Estimated by a model fitted to DFT

Formula	Method	Remark	Work of separation [J/m^2]
Be(0001) [P6₃/mmc] on RuAs₂(010) [Pnnm]	ML-estimated r²SCAN+rVV10	this method failed a lab check: work of separation	2.16
GeTe(110) [Fm3̄m] on Ba₂BiSbO₆(112̄0) [R3̄]	ML-estimated r²SCAN+rVV10	-	0.62
TaMoN(001) [P4/nmm] on Na(100) [Im3̄m]	ML-estimated r²SCAN+rVV10	-	0.72
Ta-terminated ε-Fe2N-type Ta₂N(0001)/CuZn(110) interface	ML-estimated r²SCAN+rVV10	this method has passed no lab check, and failed one on pairs that react	4.18
TiSi₂(001) [Fddd] on NbIr(100) [P4/mmm]	ML-estimated r²SCAN+rVV10	-	4.8
SrMg₂As₂(101̄1) [P3̄m1] on LuNiSb(110) [F4̄3m]	ML-estimated r²SCAN+rVV10	-	0.99
TiGa₃(001) [I4/mmm] on CsS(010) [Immm]	ML-estimated r²SCAN+rVV10	this method failed a lab check: work of separation	1.01
Pt₂Si(112) [I4/mmm] on BiO₂(100) [C2/c]	ML-estimated r²SCAN+rVV10	this method failed a lab check: work of separation	1.54